These calculated values have been blurred a little, so none is exact.

The short answer is that the approximate HSE06 E(+/0) - E$_{VBM}$ for a Sn–F defect pair (Sn$_\text{Hf}$–F$_\text{i}$) in monoclinic hafnia (remark: Sn_Hf–F_i(+1) can rearrange into a lower defect; Sn_Hf–F_i(+1) is lower with its parts further apart; Sn_Hf–F_i can rearrange into a lower defect) is 0.60 eV.
In the approximate HSE06 description of an Y–vacancy defect pair (Y$_\text{Ca}$–V$_\text{F}$) in cubic calcium fluoride, the E(2+/+) - E$_{VBM}$ is about 6.68 eV.
The entry for an In–Zr defect pair (In$_\text{Hf}$–Zr$_\text{Hf}$) in monoclinic hafnia records the approximate PBE0 E(0/-) - E$_{VBM}$ as about 1.02 eV.
The short answer is that the approximate HSE06 E(-/2-) - E$_{VBM}$ for Mg on Si's site next to Ti on Si's site in 4H-SiC (P63mc) is about 1.72 eV.
When a Mg–vacancy defect pair (Mg$_\text{Zn}$–V$_\text{O}$) in wurtzite zinc oxide (P6$_3$mc, no. 186) is treated with approximate r2SCAN, the E(2+/0) - E$_{VBM}$ is about 0.49 eV.
In this work, the E(+/-) - E$_{VBM}$ for a Ca–F defect pair (Ca$_\text{Ga}$–F$_\text{N}$) in hexagonal gallium nitride at the approximate r2SCAN level is 2.03 eV.
Estimated E(-/2-) - E$_{VBM}$ for a F–vacancy defect pair (F$_\text{O}$–V$_\text{O}$) in monoclinic zirconium dioxide (remark: at or just beyond a band edge in HSE06) (approximate PBE0): 5.55 eV.
